Estimates from a network trained on simulations for real and hypothetical materials:

When CsMnF3 (space group P63/mmc) (at 300 K) is calculated with ML-r2SCAN+U+rVV10, the phonon thermal conductivity of the isotopically pure crystal is 1.87 W/(m K).
When TlHg₃Cd₃SnBi₃Se₁₂ (space group P1, triclinic) is calculated with ML-r2SCAN+rVV10, the Tr(κ_L)/3 of the isotopically pure material at 300 K (BTE, r2SCAN functional) is 0.316 W/(m K).
When lanthanum orthoferrite (LaFeO₃) (space group Cmcm, orthorhombic) (at 300 K) is calculated with ML-DFT (r2SCAN), the phonon thermal conductivity of the isotopically pure crystal is 5.1 W/(m K).
We ran ML-DFT (r2SCAN) on BaSiTeAuSe₄ (space group P2₁/c, monoclinic) (at 300 K) and found that its phonon thermal conductivity of the isotopically pure crystal is 0.47 W/(m K).
When Hf₂TiSe₆ (space group C2/m, monoclinic) (at 300 K) is calculated with ML-r2SCAN+rVV10, the phonon thermal conductivity of the isotopically pure crystal is 3.6 W/(m K).
We ran ML-r2SCAN+rVV10 on BaPd2S4 (space group P21/m) (at 300 K) and found that its phonon thermal conductivity of the isotopically pure crystal is 3.24 W/(m K).
When Ca₆V₄Ni₂O₃F₁₈ (space group Pm, monoclinic) (at 300 K) is calculated with ML-r2SCAN+U, the phonon thermal conductivity of the isotopically pure crystal is 2.83 W/(m K).
We ran ML-r2SCAN+rVV10 on ThP2S6 (space group P42/m) (at 300 K) and found that its phonon thermal conductivity of the isotopically pure crystal is 1.83 W/(m K).